Surrogate-model predictions

Compound; Method; Remark; Ideal work of separation [J m⁻²]
R-3c LaCuO3(11-20) grown on Cmcm BaPd(010); ML-estimated r2SCAN+rVV10; -; 2.12
Pm-3m HoRh(100) grown on Pa-3 MgSe2(100); ML-estimated r2SCAN+rVV10; this method failed a lab check: work of separation; 2.89
P-31m Ta2N(10-10) grown on Pm-3m PrCd(111); ML-estimated r2SCAN+rVV10; -; 2.9
Fm-3m ScS(100) grown on Pnma IrSi(011); ML-estimated r2SCAN+rVV10; -; 2.13
R-3m CuCrO2(01-12) grown on I4/mmm Ba2SnO4(001); ML-estimated r2SCAN+rVV10; -; 0.89
Pm-3m LaPd3(110) grown on P3121 GeO2(10-11); ML-estimated r2SCAN+rVV10; this method failed a lab check: work of separation; 2.41
R-3m Ti5Al2C3(0001) grown on Fm-3m ZrB12(110); ML-estimated r2SCAN+rVV10; -; 5.53
Pm-3m ThRh3(100) grown on P63/mmc LaSeF(10-10); ML-estimated r2SCAN+rVV10; this method failed a lab check: work of separation; 0.9
Pn-3m Ag2O(100) on I4/mmm Ba2ZrO4(001); ML-estimated r2SCAN+rVV10; -; 1.34
I4/mmm Ba2ZrS4(001) on P2/c InNbO4(110); ML-estimated r2SCAN+rVV10; -; 1.07
P4/mmm MnPt(110) on I41/amd YSi2(103); ML-estimated r2SCAN+rVV10; -; 3.18
Ti-terminated Ti2GaC(0001) (211 MAX type) covered by Al3Sc(111); ML-estimated r2SCAN+rVV10; this method has passed no lab check, and failed one on pairs that react; 3.68
P63/mmc Be(0001) grown on I4/mcm Pt3Ge(112); ML-estimated r2SCAN+rVV10; -; 3.66
I-4 Ni3P(110) grown on Fm-3m Ni(111); ML-estimated r2SCAN+rVV10; -; 3.63
R-3c Zr3O(0001) grown on Pmc21 AlGaN2(100) [wurtzite (11-20)]; ML-estimated r2SCAN+rVV10; this method failed a lab check: work of separation; 3.45
Pmc21 AlInN2(010) [wurtzite (10-10)] grown on F-43m SiC(110); ML-estimated r2SCAN+rVV10; -; 2.41